Neural-network predictions for possibly hypothetical materials

ML-DFT-r2SCAN gives Sr₄PdZr₃ (R3̄m) an interband part of Im ε(ω) at a photon energy of 1.25 eV of 23.9.
ML-DFT-r2SCAN gives Mg₆Au₆In (Immm) an interband part of Im ε(ω) at a photon energy of 1.25 eV of 45.8.